## Sr7Y3Zr2Al3O20 (P2)
ML-r2SCAN results
electronic contribution to the dielectric constant: 3.67

## C6H18I6N2Pb (P21/c)
ML-HSE06 results
electronic contribution to the dielectric constant: 3.96

## Mg2AsPO6 (R3)
ML-r2SCAN+U and HSE06 results
electronic contribution to the dielectric constant: 3.04

## Hf5Te3S2O5 (P2/c)
ML-r2SCAN results
r2SCAN high-frequency relative permittivity: 7.92

## NaInSiO4 (Pnma)
ML-r2SCAN results
electronic contribution to the dielectric constant: 2.99

## ordered Ba0.25Sr0.75O (Pm-3m)
ML-r2SCAN results
electronic contribution to the dielectric constant: 3.61

## MgP2 (Pna21)
ML-HSEsol results
electronic contribution to the dielectric constant: 6.66

## Li2Al2O5 (Ia-3)
ML-HSE06, on the structure from r2SCAN results
ion-clamped dielectric constant from the HSE06 hybrid functional: 2.71

## K3DyV2O8 (P-3m1)
ML-r2SCAN results
electronic contribution to the dielectric constant: 3.15

## SrLa2O4 (P1)
ML-r2SCAN results
r2SCAN high-frequency relative permittivity: 3.99

## CaHgSe2 (I-42d)
ML-HSE06 results
electronic contribution to the dielectric constant: 5.53

## Ag3(NO3)2(N3) (Cmc21)
ML-r2SCAN results
electronic contribution to the dielectric constant: 3.70

## Mn7W2N9 (P213)
ML-r2SCAN results
electronic contribution to the dielectric constant: 9.6

## FeTi6PO16 (C2/m)
ML-PBEsol+U, on the structure from r2SCAN+U results
electronic contribution to the dielectric constant: 6.97

## Rb4BeS3 (Cc)
ML-r2SCAN results
r2SCAN high-frequency relative permittivity: 3.18

## Ag2GeTe2Se (Cmc21)
ML-HSEsol results
electronic contribution to the dielectric constant: 10.6

## RbBaSrSiGe (P21/c)
ML-r2SCAN results
electronic contribution to the dielectric constant: 10.1

## Ag5CuB10O18 (P21)
ML-r2SCAN results
electronic contribution to the dielectric constant: 3.45

## In31RhTe16S32 (Cm)
ML-r2SCAN results
r2SCAN high-frequency relative permittivity: 6.22

## Bi4W2TeO15 (C2/c)
ML-HSE06 results
electronic contribution to the dielectric constant: 5.21

## Cs3BS3 (R-3c)
ML-r2SCAN and r2SCAN+rVV10 results
electronic contribution to the dielectric constant: 3.27

## Si3Ge8N2O22 (Cm)
ML-r2SCAN+U and HSE06 results
electronic contribution to the dielectric constant: 2.68

## CsLiO (Immm)
ML-r2SCANh results
electronic contribution to the dielectric constant: 3.21

## PbAlF5 (I4/m)
ML-HSE06 results
electronic contribution to the dielectric constant: 2.54